Surrogate-model predictions for materials that may not exist (not first-principles results)

[ML-r2SCAN+rVV10 with HSE06 band edges] CdPSb in C2, monoclinic, substitutional selenium on the phosphorus site, optimal growth conditions for forming the defect (remark: further charges may be stable): formation energy with the Fermi level at midgap = 0.87 eV
[ML-r2SCAN with HSE06 band edges] AgFe2LaO4 in P-6m2, hexagonal, substitutional fluorine on the oxygen site, optimal growth conditions for forming the defect (remark: further charges may be stable): formation energy with the Fermi level at midgap = 1.32 eV
[ML-r2SCAN+rVV10 with HSE06 band edges] film of AgInS2 (110) [I-42d] on SnO2 (100) [P42/mnm], fit 2: hole barrier from the film into the substrate = 2.43 eV
[ML-r2SCAN] BaO5RuSn in R-3m, rhombohedral, Ba/Sn site exchange, charge: 0: formation energy of a pair of neighbouring anti-site defects = 4.39 eV
[ML-r2SCAN] Ca6NPt2 in Amm2, orthorhombic: B_0 = 46.3 GPa
[ML-r2SCAN] a-Al2O3 with a SrV metal gate (remark: a learned potential made the glass): unrelaxed work of separation = 2.45 J m-2
[ML-r2SCAN+rVV10] Co3Pa2Te2 (2L) (remark: this method failed a lab check): interfacial work of separation = 0.409 J m-2
[ML-r2SCAN+rVV10] N6Sc7Tl2(10-14) surface in P63/mmc, hexagonal: work function φ = 3.14 eV